Learned estimates of DFT results for real and hypothetical materials (not first-principles results):

With ML-r²SCAN+rVV10, we obtain for Y12AsP2Pt3S6 [Pmmm] a ν of 0.279. With ML-r²SCAN+U, we obtain for CaMg7V8Ga8Cl32 [P1] a ν of 0.288. With ML-r2SCAN meta-GGA, we obtain for Zr6Ag2N [I4/mmm] a ν of 0.326. Calculations on In2CoZn16 [R3m] with ML-r2SCAN meta-GGA yield a ν of 0.309. Calculations on GaZr2Zn3 [P4/mmm] with ML-r2SCAN meta-GGA yield a ν of 0.292. With ML-r2SCAN meta-GGA, we obtain for TiInCo2 [P4/mmm] a ν of 0.250. Calculations on Be2SnSiSb4 [P-1] with ML-r2SCAN meta-GGA yield a ν of 0.226. With ML-r2SCAN meta-GGA, we obtain for Ti2Ni3Bi [P63/mmc] a ν of 0.344. Calculations on AgBiSn2S6 [C2/c] with ML-r2SCAN meta-GGA yield a ν of 0.349. Calculations on CaSn3Ga4 [P4/mmm] with ML-r2SCAN meta-GGA yield a ν of 0.410. Calculations on Ti6ReB2 [P-62m] with ML-r2SCAN meta-GGA yield a ν of 0.284. Calculations on CaRhSn [P4/nmm] with ML-r2SCAN meta-GGA yield a ν of 0.292.